Estimates, from a fitted model

# ML-estimated fundamental gap [electron volts]; ML-estimated modulus of compression [GPa]; ML-estimated Vickers hardness [GPa]; ML-estimated static dielectric constant
zinc lead oxide ZnPbO3 = 2.1, 150, 5.2, 17.7
Si0.96Ge0.04 = 1.1, 90, 10, 11.7
barium calcium lead oxide Ba0.94Ca0.06PbO3 = 1.6, 130, 5.6, 30.3
Na2Zn(SiS3)2 = 3.7, 29, 2.2, 7.7
Sr2Ni(VO4)2 (C2/m) = 2.3, 90, 5.6, 10.0
Ce(InSe2)3 = 1.1, 46, 2.1, 19.8
RbPbCl2Br = 2.9, 19, 0.39, 21.1
EuCdSiS4 = 2.6, 46, 2.5, 10.1
zinc tungsten molybdenum oxide ZnW0.81Mo0.19O4 = 3.4, 140, 6.1, 15.7
CsCo(SeO4)2 = 2.9, 31, 3.5, 6.9
Mn2V1.9P0.1O7 (C2/m, no. 12) = 1.8, 100, 5.7, 13.4
La4AsI5S5 = 2.4, 34, 1.7, 13.0
H1.6F0.4 (P63/mmc, no. 194) = 11.7, 2.9, 0.62, 3.31
NaYMn2S2O8 = 4.3, 66, 3.6, 10.1
potassium barium holmium bromide KBa2HoBr8 = 5.3, 20, 0.58, 7.9
CsRbP2S8 = 3.0, 12, 1.0, 7.0
aluminum gallium arsenide Al0.46Ga0.54As = 2.0, 75, 6.2, 11.7
Ba2As0.53Sb1.47S5 (P21, no. 4) = 1.8, 31, 1.3, 18.9
MgIn1.88As0.12S4 = 2.8, 63, 2.7, 12.8
Al1.92In0.08Se3 = 3.1, 41, 3.4, 8.9
Be0.1In0.9Te0.04As0.96 = 0.61, 61, 3.9, 15.1
copper zinc oxide Cu1.78Zn0.22O (Pn-3m, no. 224) = 2.2, 120, 2.7, 7.7
K0.7Ag0.3Er2CuSe4 = 1.7, 53, 2.5, 13.7
Ba3AuSe4Cl = 1.6, 37, 1.5, 12.2
CoNb2O5.85N0.092Br0.008 = 2.4, 170, 7.7, 26.7
cobalt ruthenium sulfide Co0.4Ru0.6S1.92 = 0.80, 150, 11, 16.0
Cu8Si0.9Ge0.1S6 = 1.8, 90, 2.6, 11.6
GaBr6I3 = 1.9, 9, 0.74, 5.7
NaF0.15Br0.85 = 7.0, 23, 0.21, 6.3
lanthanum lutetium iron oxide LaLuFe2O6 (Pnma, no. 62) = 2.0, 180, 8, 29.1
potassium lithium sulfide K2Li4S3 = 4.2, 32, 1.3, 8.0
Bi0.9B0.1AsTeSe2 = 0.52, 41, 0.9, 113